Machine-learning estimates, not calculations

| formula | symmetry | system | theory | remark | result |
|---|---|---|---|---|---|
| wurtzite AlN | P63mc | Fe on Al's site next to Fe on Al's site | surrogate HSE06 | shallow levels aren't counted | transition level above valence band (+1/0) 0.33 eV |
| alpha-quartz SiO$_{2}$ | - | $\mathrm{H_{i}}$–$\mathrm{K_{i}}$ pair | estimated HSE06 | shallow levels aren't counted | transition level above valence band (+2/0) 3.71 eV |
| hexagonal La$_{2}$O$_{3}$ | No. 164 | $\mathrm{Ag_{La}}$–$\mathrm{Si_{O}}$ pair | surrogate HSE06 | shallow levels aren't counted | transition level above valence band (+4/+2) 2.43 eV |
| 4H-SiC | P63mc | Ag on Si's site next to Ga on C's site | estimated HSE06 | shallow levels aren't counted | transition level above valence band (-2/-3) 2.7 eV |
| monoclinic HfO$_{2}$ | No. 14 | $\mathrm{Mg_{Hf}}$–$\mathrm{P_{O}}$ pair | ML-predicted HSE06 | shallow levels aren't counted | transition level above valence band (+5/+3) 1.27 eV |
| beta-Ga$_{2}$O$_{3}$ | - | $\mathrm{As_{O}}$–$\mathrm{Ca_{Ga}}$ pair | ML-HSE06 | shallow levels aren't counted | transition level above valence band (+2/+1) 2.27 eV |
| Si | - | $\mathrm{Pd_{Si}}$–$\mathrm{Pd_{Si}}$ pair | ML-predicted HSE06 | shallow levels aren't counted | transition level above valence band (-1/-2) 1.06 eV |
| bixbyite In$_{2}$O$_{3}$ | - | $\mathrm{Mo_{In}}$–$\mathrm{Se_{O}}$ pair | estimated HSE06 | shallow levels aren't counted | transition level above valence band (+3/+2) 1.59 eV |
| gallium nitride GaN | - | $\mathrm{Ti_{Ga}}$–$\mathrm{W_{Ga}}$ pair | estimated HSE06 | shallow levels aren't counted | transition level above valence band (+2/+1) 2.27 eV |
| zinc-blende SiGe | F-43m | Sn on Ge's site next to interstitial N, an ordered alloy | estimated HSE06 | shallow levels aren't counted | transition level above valence band (+1/0) 0.2 eV |
| zinc-blende GaAs | F-43m | Ca on Ga's site next to Si on As's site | ML-predicted HSE06 | shallow levels aren't counted | transition level above valence band (-1/-2) 0.63 eV |
| C | Fd-3m | Li on C's site next to Se on C's site | ML-HSE06 | shallow levels aren't counted | transition level above valence band (0/-1) 2.77 eV |
| bromellite (BeO) | - | $\mathrm{N_{O}}$–$\mathrm{V_{O}}$ pair | ML-predicted HSE06 | shallow levels aren't counted | transition level above valence band (-1/-3) 8.93 eV |
| cubic BAs | No. 216 | $\mathrm{Be_{B}}$–$\mathrm{Ga_{As}}$ pair | estimated HSE06 | shallow levels aren't counted | transition level above valence band (0/-1) 0.28 eV |
| α-Al$_{2}$O$_{3}$ | - | $\mathrm{B_{Al}}$–$\mathrm{C_{O}}$ pair | surrogate HSE06 | shallow levels aren't counted | transition level above valence band (+2/0) 3.47 eV |
| baddeleyite (ZrO$_{2}$) | - | $\mathrm{V_{Zr}}$–$\mathrm{Be_{i}}$ pair | surrogate HSE06 | shallow levels aren't counted | transition level above valence band (+1/0) 1.34 eV |